These calculated values have been blurred a little, so none is exact.

Approximate HSE | Vac_Zn-mediated Li_Zn diffusion in zinc-blende ZnS (F-43m, triply negative) (remark: The guest and the vacancy have formal charges of one sign, so they may repel, and be kept together only by the definition) | top of the highest hop in which the guest moves | about 0.03 eV
Evaluating the hole barrier from the lower sheet into the upper for a bilayer with MoSTe on top of MoSe2 (remark: this method failed a lab check: barrier for holes) with approximate r2SCAN+rVV10 with HSE06 band edges gives -0.92 eV.
For the work of separation of a W(110) (Im-3m)/GdAlO3(100) (Pnma) junction (remark: this method failed a lab check: work of separation), approximate r2SCAN+rVV10 yields about 1.78 J/m².
With exchange and correlation described by approximate HSE, the segregation energy (from the interior of In0.5Ga0.5P) for F as an interstitial at the interface of In0.5Al0.5P on In0.5Ga0.5P(001) (1.55×10¹⁴ per cm²) is -0.65 eV.
The approximate r²SCAN prediction for the segregation energy (from the interior of Si0.5Ge0.5) of lead substituted for germanium or silicon at the interface of Si0.5Ge0.5 grown on Si(001) (sheet concentration of 0.84×10¹⁴ atoms/cm²) (remark: the alloy is an ordered stand-in) is 0.07 eV.
